Machine-learning estimates, not calculations

Q: What does estimated r²SCAN+rVV10 give for Ti$_{2}$O$_{3}$(01$\bar{1}$2)/SeO$_{2}$(100) (remark: this method failed a lab check: work of separation)?
A: The interfacial work of separation is 1.15 J m-2.

Task: estimate the estimated r²SCAN+rVV10 result for Cu(001) deposited on Si$_{2}$N$_{2}$O(110) (remark: this method failed its lab check).
Answer: interfacial work of separation 1.71 J m-2

Task: estimate the estimated r²SCAN+rVV10 result for Cr$_{5}$B$_{3}$(001)/Mg(0001).
Answer: interfacial work of separation 2.85 J m-2

Q: What does estimated r²SCAN+rVV10 give for Co$_{2}$FeAl(110)/Ti$_{5}$Se$_{4}$(100)?
A: The interfacial work of separation is 1.81 J m-2.

Task: estimate the estimated r²SCAN+rVV10 result for Fd-3m ZnRh2O4(100) on P63mc InN(11-20).
Answer: interfacial work of separation 2.67 J m-2

Q: What does estimated r²SCAN+rVV10 give for R-3m CaCN2(01-12) on Immm Sr2PdO3(001)?
A: The interfacial work of separation is 0.8 J m-2.

Q: What does estimated r²SCAN+rVV10 give for HfW$_{2}$(100)/Cr$_{3}$C$_{2}$(001)?
A: The interfacial work of separation is 5.5 J m-2.

Task: estimate the estimated r²SCAN+rVV10 result for Nb$_{2}$C(201)/Si(110) (remark: this method failed a lab check: work of separation).
Answer: interfacial work of separation 3.56 J m-2

Task: estimate the estimated r²SCAN+rVV10 result for Zr$_{2}$Si(101)/VNi$_{3}$(101).
Answer: interfacial work of separation 4.62 J m-2

Task: estimate the estimated r²SCAN+rVV10 result for Fd-3m Ti2C(100) on Pm-3m FeCo(110).
Answer: interfacial work of separation 3.82 J m-2

Task: estimate the estimated r²SCAN+rVV10 result for In(110)/Nb$_{2}$Se(100).
Answer: interfacial work of separation 1.42 J m-2

Task: estimate the estimated r²SCAN+rVV10 result for ZrGe$_{2}$(010)/Rb$_{2}$O(100) (remark: this method failed a lab check: work of separation).
Answer: interfacial work of separation 0.63 J m-2